# Approximate values from a learned model for materials that may not exist

Task: estimate the ML-r2SCAN+rVV10 result for MnCuZnP2 (Immm).
Answer: estimated band gap 0.00 eV

Q: What does ML-r2SCAN+rVV10 give for bilayer Td-PdBr2 (remark: this method failed a lab check)?
A: The work of separation is 0.261 J/m².

Task: estimate the ML-r²SCAN result for Ni3Nb2Si (P2_1/c).
Answer: shear modulus 105 GPa

Task: estimate the ML-r²SCAN result for amorphous Bi69Si31 oxide (remark: a learned potential made the glass).
Answer: static dielectric constant 19.5

Q: What does ML-r²SCAN give for a (2 1 0) slab of MgZr2Rh2 (P4/mbm)?
A: The work function is 3.82 eV.

Q: What does ML-r²SCAN give for a (0001) slab of Sr3Cr2BiS6O24 (R-3m)?
A: The surface energy is 0.56 J/m².

Task: estimate the ML-r²SCAN result for CsCuZrSe3 (Cmcm).
Answer: electronic permittivity 8.7

Q: What does ML-r²SCAN give for Pb2Li(PS4)2 (P-1) (remark: without LO-TO splitting)?
A: The top optical phonon is 597 cm⁻¹.

Q: What does ML-r²SCAN give for Gd3Al3B2N4O6 (Pmm2)?
A: The static permittivity is 14.2.

Q: What does ML-r²SCAN give for Ru on SiGe(110)?
A: The interface energy is 0.39 J/m².

Task: estimate the ML-r2SCAN+rVV10 result for non-crystalline Si24.6Ti9.9Ba5.2O32.6N27.7 (remark: a learned potential made the glass).
Answer: formation energy -2.22 eV/atom

Task: estimate the ML-r2SCAN+rVV10 result for Y4AuTe2Se (P2/m).
Answer: estimated band gap 0.00 eV

Task: estimate the ML-r²SCAN result for CeGe3O8 (I-42m).
Answer: energy of formation -2.24 eV per atom

Q: What does ML-r2SCAN+U and PBEsol+U give for Sr3V2O6 (P-1)?
A: The static permittivity is 16.7.

Q: What does ML-r²SCAN give for Mg3Mn2Cu6Ni2Pt9 (I-4m2)?
A: The shear modulus is 68 GPa.

Q: What does ML-HSE06 + spin-orbit coupling give for a GaAsSb (Sb content 68.75%)/InGaAs (In content 68.75%) heterostructure on In0.8125Al0.1875As(001) (remark: this method failed a lab check)?
A: The electron barrier from the first layer into the second is -0.59 eV.